Calculated results with some random noise added

Calculations on a pair made of C replacing O and Si replacing Hf in hafnium oxide (HfO2) [No. 29] with approximate HSE (remark: the host may rearrange around C_O–Si_Hf(+6); C_O–Si_Hf(+6) may not be converged; the host may rearrange around C_O(+6); C_O(+6) may not be converged) yield a binding energy (positive if they attract) (C_O(+6) + Si_Hf(0) → C_O–Si_Hf(+6)) of 2.3 eV.

With approximate HSE, we obtain for a pair made of Sr replacing Hf and Y replacing Hf in ordered Hf0.5Zr0.5O2 [No. 7] (atomically ordered alloy) a binding energy (positive if they attract) (Sr_Hf(0) + Y_Hf(-1) → Sr_Hf–Y_Hf(-1)) of -0.28 eV.

Calculations on Si on Al's site next to a vacancy of Al in theta-Al2O3 [C2/m] with approximate HSE (remark: v_Al(-3) may not be converged) yield a binding energy (positive if they attract) (Fermi level at mid-gap) of 1.53 eV.

Calculations on a pair made of Ge replacing Zr and an O-site vacancy in monoclinic zirconia with approximate HSE yield a binding energy (positive if they attract) (Ge_Zr(-2) + v_O(+2) → Ge_Zr–v_O(0)) of 2.08 eV.

Calculations on a pair made of O replacing As and the H interstitial in gallium arsenide (GaAs) with approximate HSE yield a binding energy (positive if they attract) (O_As(+1) + H_i(+1) → O_As–H_i(+2)) of 0.87 eV.

Calculations on a pair made of a substitutional Sn dopant and a Si vacancy in silicon (Si) with approximate HSE yield a binding energy (positive if they attract) (Sn_Si(0) + v_Si(0) → Sn_Si–v_Si(0)) of 1.24 eV.

Calculations on interstitial O next to interstitial O in α-quartz SiO2 [P3221] with approximate HSE yield a binding energy (positive if they attract) (Fermi level at the valence band's top) of 0.75 eV.

With approximate HSE, we obtain for a pair made of Ca replacing Al and Zn replacing Al in aluminum nitride (AlN) a binding energy (positive if they attract) (Ca_Al(0) + Zn_Al(0) → Ca_Al–Zn_Al(0)) of 0.56 eV.

With approximate HSE, we obtain for a pair made of Al replacing La and a native O interstitial in hexagonal lanthanum oxide a binding energy (positive if they attract) (between neutral defects) of 0.12 eV.

With approximate HSE, we obtain for a pair made of the H interstitial and the N interstitial in 4H-silicon carbide [No. 186] (remark: N_i can rearrange into a lower defect) a binding energy (positive if they attract) (between neutral defects) of 3.46 eV.

Calculations on a pair made of Zn replacing Ga and a native Ga interstitial in monoclinic gallium oxide with approximate HSE yield a binding energy (positive if they attract) (Fermi level at the host's own trapped hole's level) of 0.86 eV.

Calculations on Li on Ga's site next to Li on Ga's site in wurtzite GaN [P63mc] with approximate HSE (remark: the host may rearrange around Li_Ga–Li_Ga(0)) yield a binding energy (positive if they attract) (Fermi level at the valence band's top) of 1.57 eV.